Machine-learning estimates, not calculations

Y2BiO2(001)/Ag3Sn(100) interface / ML-r2SCAN+rVV10 / ideal work of separation (W_sep): 2.1 J m⁻²
TaN(10-10) (P-6m2)/As2S3(010) interface / ML-r2SCAN+rVV10 (remark: this method failed a lab check: work of separation) / ideal work of separation (W_sep): 0.3 J m⁻²